These calculated values have been blurred a little, so none is exact

Crystal & Space group & Case & Method & Remark & Result \\
\hline
zinc-blende InP & - & Zn atom occupying an In site beside C substituting for P & approximate HSE06 & C_P–Zn_In(+2) can rearrange into a lower defect; the host may rearrange around C_P–Zn_In(+2) & complex binding energy, C_P(-1) + Zn_In(-1) + 4 h⁺ → C_P–Zn_In(+2) -0.19 eV \\
bixbyite In2O3 & - & nearest-neighbour configuration of the V_O defect and C on the O sublattice & approximate HSE06 & - & binding energy (positive if they attract) (C_O(+2) + v_O(+1) + 3 e⁻ → C_O–v_O(0)) 1.62 eV \\
ZrSiO4 & I41/amd & vacancy left by a missing O atom next to a vacancy on the Zr sublattice & approximate HSE06 & - & fixed-charge binding energy (q = 0) 2.87 eV \\
4H-carborundum & P63mc, no. 186 & vanadium on the Si site adjacent to Ga on the Si site & approximate DFT-HSE06 & - & binding energy (positive if they attract) (Fermi level at the conduction band's bottom) -0.61 eV \\
wurtzite BeO & - & nearest-neighbour configuration of the V_Be defect and the V_Be defect & approximate HSE06 & v_Be–v_Be can rearrange into a lower defect & binding energy (positive if they attract) (v_Be(-1) + v_Be(-1) → v_Be–v_Be(-2)) -0.1 eV \\
HfZrO4 & Pc & Al on Hf's site next to interstitial H, an ordered alloy & approximate HSE06 & - & pair binding energy (Al_Hf(0) + H_i(+1) → Al_Hf–H_i(+1)) 0.15 eV \\
2H-MoS2 & - & P_S-V_Mo complex & approximate HSE06 & P_S–v_Mo(0) can rearrange into a lower defect; P_S–v_Mo can rearrange into a lower defect & binding energy (positive if they attract) (P_S(-1) + v_Mo(0) + h⁺ → P_S–v_Mo(0)) 2.04 eV \\
sinoite (Si2N2O) & - & B at a site normally held by Si and the O monovacancy on neighbouring sites & approximate HSE06 & - & defect-pair binding energy for B_Si(-1) + v_O(+2) → B_Si–v_O(+1) 4.21 eV \\
C & Fd-3m & P substituting for C with Al at a site normally held by C as its nearest neighbour & approximate HSE06 & - & fixed-charge binding energy for Al_C(0) + P_C(+1) → Al_C–P_C(+1) -1.05 eV \\
bulk hexagonal BN & - & O substituting for N paired with one B atom in place of a host N atom at nearest-neighbour distance & approximate HSE06 & - & binding energy of the pair in charge state 0 1.51 eV \\
wurtzite AlN & - & B_Al-S_N complex & approximate HSE06 & - & energy released by the reaction B_Al(0) + S_N(+1) → B_Al–S_N(+1) 1.02 eV \\
α-quartz SiO2 & - & F at a site normally held by O as a nearest neighbour of Sn on the Si sublattice & approximate HSE06 & the host may rearrange around F_O(0) & neutral binding energy 2.32 eV \\
monoclinic ZrO2 & P21/c & complex of substitutional La on the Zr sublattice and N on the O site & approximate HSE06 & - & reaction energy gain for La_Zr(-1) + N_O(+4) → La_Zr–N_O(+3) 0.61 eV \\
anatase TiO2 & - & Mg occupying one Ti site next to a single O vacancy & approximate HSE06 & - & charge-conserving binding energy for Mg_Ti(-2) + v_O(+2) → Mg_Ti–v_O(0) 0.07 eV \\
wurtzite ZnO & - & Cl replacing an O atom paired with S at an O site & approximate HSE06 & - & binding energy (positive if they attract) (Cl_O(+1) + S_O(0) → Cl_O–S_O(+1)) 0.21 eV \\
hexagonal La2O3 & - & N_O-H_i complex & approximate HSE06 & - & binding energy of the neutral pair 3.92 eV \\
monoclinic HfO2 & - & F on O's site next to interstitial H & approximate HSE06 & - & binding energy evaluated at the conduction band's bottom 0.66 eV \\
zinc-blende ZnTe & - & N occupying one Te site and the Zn monovacancy on neighbouring sites & approximate HSE06 & N_Te–v_Zn(+1) can rearrange into a lower defect; the host may rearrange around N_Te–v_Zn(+1); N_Te–v_Zn can rearrange into a lower defect & association energy for N_Te(-1) + v_Zn(0) + 2 h⁺ → N_Te–v_Zn(+1) 0.85 eV \\
rhombohedral LaAlO3 & - & Ca on La's site next to N on O's site & approximate HSE06 & Ca_La–N_O(+6) may not be converged & energy gain upon Ca_La(+1) + N_O(+4) + h⁺ → Ca_La–N_O(+6) 2.29 eV \\
zinc-blende CdTe & - & As on Te's site next to P on Te's site & approximate HSE06 & a lower state of As_Te–P_Te(+1) may be missing; the host may rearrange around P_Te(+1) & complex binding energy, As_Te(0) + P_Te(+1) → As_Te–P_Te(+1) 0.7 eV \\
zinc-blende ZnSe & - & complex of a vacancy on the Se site and a missing Se atom & approximate HSE06 & - & defect-pair binding energy for v_Se(+2) + v_Se(+2) → v_Se–v_Se(+4) -1.43 eV \\
InGaZnO4 & P2/m & N at a site normally held by O and W at a site normally held by In on neighbouring sites, an ordered alloy & approximate HSE06 & - & binding energy (attraction positive) for N_O(-1) + W_In(+2) → N_O–W_In(+1) 1.6 eV \\
α-GaN & - & complex of Li replacing a Ga atom and Si at a Ga site & approximate HSE06 & - & neutral complex dissociation energy 2.93 eV \\